Machine-learning estimates, not calculations

ML-predicted DFT-HSE06 gives an In–As defect pair (In_Hf–As_Hf) in monoclinic HfO2 an E_bind (energy cost of separating the pair) for (As_Hf–In_Hf)⁻² formed from As_Hf⁻¹ + In_Hf⁻¹ of -0.02 eV.